Surrogate-model predictions

Within ML-r2SCAN meta-GGA, interstitial C diffusion in Si2N2O [Cmc21, orthorhombic] (orthorhombic, -2 charge state) is found to have a migration barrier of 1.26 eV.
Within ML-HSE06 hybrid DFT, Cl at the O position complexed with Ga at the Ge position in alpha-quartz GeO2 [P3121, trigonal] is found to have a pairing energy (positive means attraction) for EF at the CBM of 1.19 eV.
Within ML-estimated HSE06 hybrid DFT, Be at the Sn position complexed with Y at the Sn position in cassiterite (SnO2) (remark: shallow levels aren't counted) is found to have a (+/0) CTL below the CBM of 2.24 eV.
Within ML-HSE06 hybrid DFT, Te on O's site next to a vacancy of Zn in wurtzite ZnO [P63mc] is found to have a pairing energy (positive means attraction) for Te_{O}^{0} + V_{Zn}^{-} -> (Te_{O}-V_{Zn})^{-} of 2.52 eV.
Within estimated HSE06 hybrid DFT, Sr at the Si position complexed with Ti at the Si position in beta-Si3N4 [P63/m, hexagonal] (remark: shallow levels aren't counted) is found to have a (2-/3-) CTL above the VBM of 4.85 eV.
The Cu interstitial complexed with the H interstitial in hexagonal BN was studied in ML-HSE06 hybrid DFT (remark: shallow levels aren't counted), where its (2+/+) CTL above the VBM equals 1.06 eV.
Vacancy-assisted diffusion of substitutional S on P sites in InP (-2 charge state) was studied in surrogate r2SCAN meta-GGA, where its migration barrier equals 2.4 eV.
Within ML-HSE06 hybrid DFT, a substitutional I impurity complexed with a substitutional N impurity in cubic diamond (C) (remark: shallow levels aren't counted) is found to have a (-/2-) CTL above the VBM of 5.06 eV.